Surrogate-model predictions

surrogate HSE06 hybrid DFT run on Ge, P_Ge-Se_Ge complex (remark: shallow levels aren't counted) finished: transition level below conduction band (+2/+1) = 0.55 eV